Estimated by a model fitted to DFT

| Compound | Symmetry | System | Method | Remark | Result |
|---|---|---|---|---|---|
| wurtzite ZnO | P63mc | Ga on Zn's site next to interstitial N | surrogate HSE06 | - | stabilization energy of the pair in Ga_Zn(+1) + N_i(+1) → Ga_Zn–N_i(+2) -0.6 eV |
| 4H-SiC | P63mc | interstitial Ni next to interstitial O | ML-estimated HSE06 | - | complex binding energy for total charge -2 0.71 eV |
| rutile GeO2 | - | lithium atom at an interstitial site beside oxygen replacing a germanium atom | estimated HSE06 | - | stabilization energy of the pair in O_Ge(+2) + Li_i(+1) → O_Ge–Li_i(+3) 0.16 eV |
| wurtzite BeO | - | 1NN complex of a single F interstitial with interstitial Ni | ML-HSE06 | shallow levels aren't counted | +2/+1 ionization level above the VBM 0.53 eV |